Estimates, from a fitted model

Columns: ML-estimated band gap [electronvolts]; ML-estimated melting temperature T_m [kelvins]
As8S3 | 1.5 637
Eu2CoGe2S6N | 1.8 1337
ZnGd2O6 | 4.5 1731
KAl0.3Ga0.7Se2 | 2.7 1032
Co0.2Ni0.8PSe3 | 1.2 1005
MgAl2Se4 | 3.5 1368
Fe6Si3Bi2Se15 | 0.9 1163
KLaO3 | 4.1 1472